# Surrogate-model predictions for real and hypothetical materials

With ML-r2SCAN+SOC, we obtain for C26H31NO3 (space group P1) a VB spin-splitting coefficient α of 0.0112 eV Å. Calculations on C11H14ClN3O3Si (space group P-1) with ML-r2SCAN+SOC yield a VB spin-splitting coefficient α of 0.0000 eV Å. Calculations on AcBeTlF6 (space group P21/m) with ML-r2SCAN+SOC yield a VB spin-splitting coefficient α of 0.0000 eV Å. Calculations on TaTlOBr4 (space group Pbcn) with ML-r2SCAN+SOC yield a VB spin-splitting coefficient α of 0.0000 eV Å. With ML-r2SCAN+SOC, we obtain for U2Rb2O7 (space group P21/c) a VB spin-splitting coefficient α of 0.0000 eV Å. Calculations on RuZr15Ca16O48 (space group P-1) with ML-r2SCAN+SOC yield a VB spin-splitting coefficient α of 0.0000 eV Å. Calculations on C12O18S2Zn (space group P-1) with ML-r2SCAN+SOC yield a VB spin-splitting coefficient α of 0.0000 eV Å. With ML-r2SCAN+SOC, we obtain for TaYCa2O6 (space group C2/m) a VB spin-splitting coefficient α of 0.0000 eV Å. With ML-r2SCAN+SOC, we obtain for C7H14W4OSe (space group P-1) a VB spin-splitting coefficient α of 0.0000 eV Å. Calculations on Cs4ICl3 (space group Cmmm) with ML-r2SCAN+SOC yield a VB spin-splitting coefficient α of 0.0000 eV Å. Calculations on Mo4Ir3W2Au3O24 (space group P21) with ML-r2SCAN+SOC yield a VB spin-splitting coefficient α of 0.1806 eV Å. With ML-r2SCAN+SOC, we obtain for CuAgCs2F6 (space group I4/mmm) a VB spin-splitting coefficient α of 0.0000 eV Å. With ML-r2SCAN+SOC, we obtain for CsMg2F5 (space group Immm) a VB spin-splitting coefficient α of 0.0000 eV Å. Calculations on Ba4Sb2S (space group I4/mmm) with ML-r2SCAN+SOC yield a VB spin-splitting coefficient α of 0.0000 eV Å. With ML-r2SCAN+SOC, we obtain for YRbFr2Br6 (space group Iba2) a VB spin-splitting coefficient α of 0.0926 eV Å. With ML-r2SCAN+SOC, we obtain for N10H9BrSe5 (space group P-1) a VB spin-splitting coefficient α of 0.0000 eV Å. With ML-r2SCAN+SOC, we obtain for Sr2SnAuO3F5 (space group P-1) a VB spin-splitting coefficient α of 0.0000 eV Å. Calculations on CrCs2O4 (space group C2/m) with ML-r2SCAN+SOC yield a VB spin-splitting coefficient α of 0.0000 eV Å. With ML-r2SCAN+SOC, we obtain for Mo8BeCa7O32 (space group P-3m1) a VB spin-splitting coefficient α of 0.0000 eV Å. Calculations on C4H7ClN2Au2O4S (space group Imma) with ML-r2SCAN+SOC yield a VB spin-splitting coefficient α of 0.0000 eV Å. Calculations on Sr2MgIn11AsSe10S12 (space group P21) with ML-r2SCAN+SOC yield a VB spin-splitting coefficient α of 0.1052 eV Å. Calculations on C3H12NNaO8P2 (space group P-1) with ML-r2SCAN+SOC yield a VB spin-splitting coefficient α of 0.0000 eV Å. Calculations on ZnLuKS3 (space group P21/m) with ML-r2SCAN+SOC yield a VB spin-splitting coefficient α of 0.0000 eV Å. With ML-r2SCAN+SOC, we obtain for VSr3BS7 (space group Pnma) a VB spin-splitting coefficient α of 0.0000 eV Å. Calculations on Rb4ZnCdSn2 (space group C2/m) with ML-r2SCAN+SOC yield a VB spin-splitting coefficient α of 0.0000 eV Å. With ML-r2SCAN+SOC, we obtain for NbTa2O7Br (space group Cmmm) a VB spin-splitting coefficient α of 0.0000 eV Å. Calculations on La2Hg2O5 (space group Pnma) with ML-r2SCAN+SOC yield a VB spin-splitting coefficient α of 0.0000 eV Å. With ML-r2SCAN+SOC, we obtain for Co4H12O3Sn (space group P21/c) a VB spin-splitting coefficient α of 0.0000 eV Å. Calculations on Cr2RbCs3O8 (space group C2) with ML-r2SCAN+SOC yield a VB spin-splitting coefficient α of 0.0369 eV Å. With ML-r2SCAN+SOC, we obtain for B6H6N2O2S (space group P21/c) a VB spin-splitting coefficient α of 0.0000 eV Å. Calculations on Ag2BeBr4 (space group R3) with ML-r2SCAN+SOC yield a VB spin-splitting coefficient α of 0.1885 eV Å. Calculations on Sr8SiSn3 (space group P-1) with ML-r2SCAN+SOC yield a VB spin-splitting coefficient α of 0.0000 eV Å.